Crystal & Symmetry & System & Functional & Remark & Result \\
\hline
Ga$_{9}$Ho$_{2}$Sb$_{3}$ & Cmcm & (100) facet & ML-r2SCAN & - & γ$_{surf}$ 0.6 J/m2 \\
PdCu on Ga2AsP(001) & - & - & ML-r2SCAN with HSE06 band edges & this method failed a lab check & electron barrier height 1.1 eV \\
amorphous Ge11Si28Sb10Se29S22 & - & - & ML-HSE06 & a learned potential made the glass & predicted band gap excluding tail states 2.2 eV \\
R-3m thallium bismuth sulfide (10-14) on Cmc2$_{1}$ potassium triselenide (100), fit 2 & - & - & ML-r2SCAN+rVV10 with HSE06 band edges & - & VBO (TlBiS$_{2}$ relative to K$_{2}$Se$_{3}$) 0.8 eV \\
strontium calcium lead oxide (Sr$_{5}$CaPb$_{2}$O$_{8}$) & I-42m & neutral point defect Vac$_{Sr}$, Sr-rich & ML-r2SCAN & - & ΔE$_{f}$ 6.1 eV \\
barium aluminum oxide (Ba$_{4}$Al$_{6}$O$_{13}$) & P6$_{3}$mc & - & ML-r2SCAN & - & static dielectric constant ε$_{0}$ 11 \\
gallium vanadium oxide (GaVO$_{4}$) & I4$_{1}$/a & gallium–vanadium anti-site defect pair, charge: 0 & ML-r2SCAN & - & energy cost of swapping two nearby atoms 1.8 eV \\
intermetallic Mg$_{8}$RhGa$_{2}$ & C2/m & - & ML-r2SCAN & - & predicted energy band gap 0.0 eV \\
O$_{5}$P$_{2}$ & C222$_{1}$ & neutral point defect Vac$_{O}$, O-rich & ML-r2SCAN & - & ΔE$_{f}$ 3.3 eV \\
potassium copper hafnium oxide (KCuHfO$_{3}$) & P2$_{1}$/m & (001) facet & ML-r2SCAN & - & E$_{ads}$ of NH$_{3}$ (r2SCAN) -0.8 eV \\
mercury magnesium titanium oxide (HgMgTiO$_{4}$) & Imma & - & ML-r2SCAN+U & - & E$_{f}$ -2.4 eV per atom \\
amorphous Ga$_{0.81}$Ta$_{0.07}$Te$_{0.12}$ & - & - & ML-r2SCAN+rVV10 & a learned potential made the glass & Young modulus 68 GPa \\
amorphous Si74Al17Sr9 oxynitride with 43% N & - & - & ML-r2SCAN with HSE06's shift & a learned potential made the glass; this method failed a lab check & predicted optical gap E$_{opt}$ from Tauc extrapolation 5.2 eV \\
β-Al$_{1.25}$In$_{0.25}$Ga$_{0.5}$O$_{3}$/β-(Al$_{x}$Ga$_{1-x}$)$_{2}$O$_{3}$ (x = 0.375) interface, strained to β-Al$_{0.5}$Ga$_{1.5}$O$_{3}$ (001) & - & - & an ML model of a dielectric-dependent hybrid + SOC & this method failed a lab check & CBO (β-Al$_{0.75}$Ga$_{1.25}$O$_{3}$ relative to β-Al$_{1.25}$In$_{0.25}$Ga$_{0.5}$O$_{3}$) 0.0 eV \\
HfTiCSb & R3m & (10-14) surface & ML-r2SCAN & - & γ$_{surf}$ 1.2 J/m2 \\
hafnium zirconium carbide (Hf$_{27}$Zr$_{9}$C$_{4}$) & P3m1 & - & ML-r2SCAN & - & E$_{f}$ -0.2 eV per atom \\
O$_{5}$PV & Fddd & - & ML-r2SCAN+rVV10 & - & predicted energy band gap 1.8 eV \\
amorphous Sb$_{0.54}$Te$_{0.18}$S$_{0.28}$ & - & - & ML-r2SCAN+rVV10 & a learned potential made the glass & formation energy 0.0 eV per atom \\
intermetallic Sc$_{5}$Ni$_{2}$Ir & I4/mcm & Sc–Ir exchange defect, charge: 0 & ML-r2SCAN & - & energy cost of swapping two nearby atoms 2.2 eV \\
Ca6ZnGe15N30 & Pnnm & - & ML-r2SCAN & - & ion-clamped dielectric constant (r²SCAN) 5.1 \\
BaCr$_{4}$F$_{18}$Na$_{2}$Ra & Imm2 & - & ML-r2SCAN+U & - & modulus of rigidity 27 GPa \\
amorphous Nb$_{0.87}$Al$_{0.13}$O$_{2.37}$ & - & - & ML-r2SCAN & a learned potential made the glass & static dielectric constant 20 \\
α-AlH$_{8}$KN$_{4}$ & - & - & ML-r2SCAN & - & CBM effective mass 0.5 m₀ \\
amorphous In$_{0.84}$Si$_{0.16}$O$_{1.58}$ & - & - & ML-r2SCAN & a learned potential made the glass & static dielectric constant 14 \\